# Surrogate-model predictions

ML-r²SCAN+rVV10 gives an Y(10-10) contact to 1L-PbI2 a unrelaxed work of separation of 3.29 J/m².
ML-G0W0 with spin-orbit coupling predicts that NaCdAlAs2 (space group No. 36) has a predicted band gap of 1.57 eV.
ML-r²SCAN with hybrid band edges predicts that amorphous Si0.8Sr0.2O1.8 on Si (remark: a learned potential made the glass; this method failed a lab check) has an electron barrier of 2.44 eV.
ML-r²SCAN+rVV10 gives amorphous Si0.53P0.31Sr0.16Ox (remark: a learned potential made the glass) a Young's modulus of 53 GPa.
ML-r2SCAN gives MnOs/a-HfO2 (remark: a learned potential made the glass; this method failed a lab check) an effective work function of 4.29 eV.
ML-r2SCAN predicts that Ba3CuAu2In3 (space group No. 189) has a shear modulus of 15.8 GPa.
ML-r²SCAN+rVV10 with HSE06 band edges predicts that a substitutional N impurity at the Te site in In3GaTeSe3 (space group No. 160) (remark: further charges may be stable) has a transition level above valence band (0/-1) of 0.12 eV.
ML-r2SCAN predicts that Sr6MgRu5 (space group No. 71) has a plasma frequency of 2.82 eV.
ML-r2SCAN predicts that a HfZn2/Cd2SeTe(001) Schottky junction has an interface energy of 0.17 J/m².
ML-r2SCAN gives a (110)-oriented surface of PbClF (space group No. 225) an ionization potential of 7.03 eV.
ML-r2SCAN gives amorphous SiH (atomic ratio Si:H = 62:38, 2.481 g/cc) (remark: a learned potential made the glass) a static dielectric constant of 15.2.
ML-r2SCAN gives a CaAu5/CdTe(001) Schottky junction an interface energy of -0.09 J/m².
ML-r2SCAN predicts that BGa7N8 (space group Cm) (at 300 K) has an isotopically pure lattice thermal conductivity of 58 W/(m K).
ML-HSE06 gives Ti4MnV7O20 (space group No. 6) a predicted band gap of 1.36 eV.
ML-HSE06 with spin–orbit coupling predicts that the Al0.125Ga0.875As0.625Sb0.375/CdS interface grown on AlP0.5Sb0.5(110) (remark: this method failed a lab check) has a hole barrier from the first layer into the second of 1.69 eV.
ML-r²SCAN+U+rVV10 gives KTi2V7Ge2O24 (space group No. 36) a predicted band gap of 1.41 eV.